junction between SrSnO$_{3}$ and K$_{0.5}$Na$_{0.5}$SbO$_{3}$, (001) orientation, at the in-plane lattice constant of BaSn$_{0.5}$Ge$_{0.5}$O$_{3}$ / an ML model of a dielectric-dependent hybrid+SOC (remark: this method failed a lab check) / hole barrier from the first layer into the second: -0.18 eV